A fitted model's guesses for known or invented materials.

[ML-r2SCAN] GaPt3 (I4/mmm, #139): elastic constant C33 = 304 GPa
[ML-r2SCAN] CoMg4 (I4/m, #87): elastic constant C33 = 69 GPa
[ML-r2SCAN+U] ScTbO3 (Pnma, #62): elastic constant C33 = 295 GPa
[ML-r2SCAN] Co3MnLa2Ge4 (P-4m2, #115): elastic constant C33 = 146 GPa